# Estimates from a network trained on simulations for possibly hypothetical materials

* MoB2S4 (P-3m1), Nb(Mo), under the most favorable growth conditions for the defect: ML-r2SCAN with HSE06 band edges (remark: further charges may be stable) E_form (E_F at midgap) -0.18 eV